# Estimates from a network trained on simulations

According to ML-r2SCAN and HSE06, Fe1 O3 W1 (Pnma, No. 62) has an electronic polarizability of 8.5 Å³ per formula unit.
At the ML-r²SCAN level, Ag1 Hf1 Pt1 (I4mm, No. 107) shows a L* (CIELAB colour) of 71.1.